- V6CoRu5 in Immm: ML-r2SCAN transport spin polarization 14 %
- orthorhombic OsNi$_2$Cu$_6$ in Pmm2: ML-r2SCAN transport spin polarization 15 %
- tetragonal La$_7$Zn$_6$Si$_4$Ni$_{20}$ in P4/mmm: ML-r2SCAN transport spin polarization 10 %
- orthorhombic Ta$_2$FePtV$_2$Cu$_2$ in Pmn2$_1$: ML-r2SCAN transport spin polarization -5 %